The following values are all machine-learning estimates of the named functional's results, rather than calculations or measurements. Some random noise has been added.

In the surrogate DFT (r2SCAN) description of the W(110)-on-Nb₂C(0001) (anti-CdI2 structure) interface carrying an amount of nitrogen equivalent to 1/2 ML (remark: not checked against measurements), the relaxed work of separation is about 4.0 J m⁻².
The predicted interfacial work of separation (both surfaces relaxed, impurity retained by the one that binds it more strongly) for an overlayer of TiAl(101) on La₂SiO₅(1̄01) (X1 oxyorthosilicate structure) with fluorine at 0.75 monolayer coverage at the buried interface (remark: this method failed a lab check: a work of adhesion's change between two substrates), using surrogate r2SCAN+rVV10, is about 0.6 J m⁻².
Surrogate DFT (r2SCAN) predicts the film-substrate work of separation (including relaxation, with the impurity remaining on the surface where it is more stable) for the TiN(001)/WC-terminated W₂C(110) (ζ-Fe2N structure) boundary decorated with 1.1e15 atoms/cm² of chlorine (remark: not checked against measurements) to be 1.12 J m⁻².
When the interface between RuAl(110) and MoB(112) (α-MoB structure) containing 2.6e14 atoms/cm² of chromium (remark: not checked against measurements) is treated with surrogate DFT (r2SCAN), the work of separation (relaxed, with the impurity staying on whichever surface gives the lower energy) is 3.6 J m⁻².
System: the Sn(100)/PdCoO₂(011̄2) (delafossite structure) interface after the addition of oxygen at a coverage of 0.17 ML (remark: not checked against measurements); functional: surrogate DFT (r2SCAN); relaxed adhesion energy (work per area to split the interface, minimized over which surface keeps the impurity): about 1.16 J m⁻².
The surrogate DFT (r2SCAN) prediction for the work of separation (relaxed, with the impurity staying on whichever surface gives the lower energy) of a layer of In(101) on a substrate of NiSi(011) (MnP structure) with hydrogen at an areal density of 13.1 nm^-2 sandwiched between them (remark: not checked against measurements) is 0.12 J m⁻².
For reference, the surrogate r2SCAN+rVV10 work of separation (relaxed separated slabs minus the joined interface, per unit area, with the impurity on its preferred side) for In(101) in contact with ZrO₂(111) (baddeleyite structure) across an interface containing a sheet density of 8.1e14 oxygen atoms per cm² (remark: this method failed a lab check: a work of adhesion's change between two substrates) is 1.4 J m⁻².
In the surrogate DFT (r2SCAN) description of Cu(111) in contact with B-terminated Mo₂B(001) (CuAl2 structure) across an interface containing an amount of chlorine equivalent to 2/3 ML (remark: not checked against measurements), the relaxed separation work (lower of the values for leaving the impurity on the film or on the substrate) is 1.22 J m⁻².
The entry for Ni(111) in contact with Ti-terminated Ti₃AlC₂(0001) (312 MAX structure) across an interface containing an amount of sulfur equivalent to 0.36 ML (remark: not checked against measurements) records the surrogate DFT (r2SCAN) relaxed separation work as 2.1 J m⁻².
The surrogate DFT (r2SCAN) prediction for the impurity-modified work of separation of Cu(111) in contact with La₂SiO₅(100) (X1 oxyorthosilicate structure) across an interface containing 0.28 ML of manganese (remark: not checked against measurements) is about 1.2 J m⁻².
[surrogate r2SCAN+rVV10] The relaxed adhesion energy (work per area to split the interface, minimized over which surface keeps the impurity) for the Pt(111)/ZrO₂(001) (tetragonal zirconia structure) junction incorporating 9.0 atoms of phosphorus per square nanometre (remark: this method failed a lab check: a work of adhesion's change between two substrates) is 0.4 J m⁻².
